ML-DFT (r2SCAN) gives orthorhombic AgCd$_2$InSe$_4$ (silver cadmium indium selenide) in Pmn2$_1$, #31 (remark: without LO-TO splitting) an ω$_{max}$(Γ) of 210 cm^-1.

ML-DFT (r2SCAN) predicts that a CaGe contact to BP(001) has a specific interface energy γ$_i$ of 0.36 J/m².

ML-DFT (r2SCAN) predicts that cubic N$_{12}$OP$_6$Pt$_4$ in I-43m, #217 has an effective mass of a hole (m*$_h$) of 2.31 m0.

an ML model of a dielectric-dependent hybrid + spin-orbit coupling predicts that the Ba$_x$Sr$_{1-x}$TiO$_3$ (x = 0.5)/Ba$_x$Sr$_{1-x}$GeO$_3$ (x = 0.5) heterojunction on a (001) PbSnO$_3$ substrate (remark: this method failed a lab check) has a band offset VBM(Ba$_{0.5}$Sr$_{0.5}$TiO$_3$) − VBM(Ba$_{0.5}$Sr$_{0.5}$GeO$_3$) of 0.05 eV.

ML-HSE06 + spin-orbit coupling gives AlAs0.875Sb0.125/AlSb on Si0.15625Ge0.84375(001) (remark: this method failed a lab check) a band offset CBM(AlSb) − CBM(AlAs$_{0.875}$Sb$_{0.125}$) of -0.04 eV.

ML-r²SCAN+rVV10 with HSE06 band edges gives zircon-type YPO$_4$(100) covered by Rh(111) an n-type barrier height of 4.04 eV.

ML-r²SCAN+rVV10 gives Ba8ZnN2 in P-4m2 a ΔH$_f$ of -0.32 eV/atom.

ML-DFT (r2SCAN) predicts that amorphous SiO2/HfO2 with an oxide layer of 75% Be and 25% Te (remark: a learned potential made the glass; this method failed a lab check; the HfO2 is largely crystalline) has a gate threshold voltage shift of -0.112 V.